ML-r2SCAN meta-GGA gives Na2SrSnF8 [I-4] a predicted minimum direct band gap with spin-orbit coupling of 5.77 eV.
ML-HSE06 hybrid DFT predicts that La3Mg3AlZn4S13 [#173] has a predicted minimum direct band gap with spin-orbit coupling of 3.34 eV.
ML-HSE06 hybrid DFT predicts that RaInBP2 [P1] has a predicted minimum direct band gap with spin-orbit coupling of 1.32 eV.
ML-HSE06 hybrid DFT gives rubidium palladium selenide (RbPd2Se3) [#166] a predicted minimum direct band gap with spin-orbit coupling of 1.22 eV.
ML-HSE06 hybrid DFT predicts that PbCu2SnSeS3 [#1] has a predicted minimum direct band gap with spin-orbit coupling of 1.17 eV.
ML-HSE06 hybrid DFT gives Dy3Si2S8I [C2/c] (remark: 4f levels left out) a predicted minimum direct band gap with spin-orbit coupling of 3.30 eV.
ML-r2SCAN meta-GGA gives sodium lithium gold oxide (NaLi4AuO4) [#12] a predicted minimum direct band gap with spin-orbit coupling of 2.54 eV.
ML-HSE06 hybrid DFT gives calcium tin telluride (Ca2SnTe3) [#71] a predicted minimum direct band gap with spin-orbit coupling of 1.47 eV.
ML-r2SCAN+rVV10 gives francium bismuth cadmium bromide (FrBiCdBr6) [#149] a predicted minimum direct band gap with spin-orbit coupling of 2.78 eV.
ML-r2SCAN meta-GGA predicts that KNaAcHf2FeO8 [#1] has a predicted minimum direct band gap with spin-orbit coupling of 2.06 eV.
ML-r2SCAN+rVV10 gives RbCaPSe4 [#11] a predicted minimum direct band gap with spin-orbit coupling of 1.94 eV.
ML-HSE06 hybrid DFT gives GaCuTeP3O14 [P1] a predicted minimum direct band gap with spin-orbit coupling of 3.08 eV.
ML-HSE06 hybrid DFT gives Cr2In4SiGe6Se18 [#2] a predicted minimum direct band gap with spin-orbit coupling of 1.26 eV.
ML-HSE06 hybrid DFT gives iridium bismuth sulfide (IrBi3S6) [#11] a predicted minimum direct band gap with spin-orbit coupling of 1.09 eV.
ML-r2SCAN meta-GGA predicts that FrLu2ScTa2TeO13 [#12] has a predicted minimum direct band gap with spin-orbit coupling of 3.58 eV.
ML-HSE06 hybrid DFT gives silver barium actinium sulfide (AgBa2AcS4) [#10] a predicted minimum direct band gap with spin-orbit coupling of 2.28 eV.
ML-HSE06 hybrid DFT predicts that KZn4As2P [#123] has a predicted minimum direct band gap with spin-orbit coupling of 0.61 eV.
ML-r2SCAN meta-GGA gives Rb2TaO3F [#107] a predicted minimum direct band gap with spin-orbit coupling of 3.45 eV.
ML-r2SCAN meta-GGA predicts that K2W3O9(RuO3) [#14] has a predicted minimum direct band gap with spin-orbit coupling of 0.86 eV.
ML-HSE06 hybrid DFT predicts that barium sodium vanadium oxide (BaNaV3O9) [#1] has a predicted minimum direct band gap with spin-orbit coupling of 4.30 eV.
ML-HSE06 hybrid DFT gives lanthanum yttrium scandium sulfide (LaY2ScS6) [#146] a predicted minimum direct band gap with spin-orbit coupling of 3.40 eV.
ML-r2SCAN+rVV10 gives potassium indium iodide (KIn3I8) [#12] a predicted minimum direct band gap with spin-orbit coupling of 2.09 eV.
ML-r2SCAN+rVV10 predicts that terbium chromium molybdenum sulfide (TbCrMo5S8) [#1] (remark: 4f levels left out) has a predicted minimum direct band gap with spin-orbit coupling of 0.64 eV.
ML-HSE06 hybrid DFT gives lithium thallium magnesium fluoride (LiTlMgF6) [#163] a predicted minimum direct band gap with spin-orbit coupling of 5.55 eV.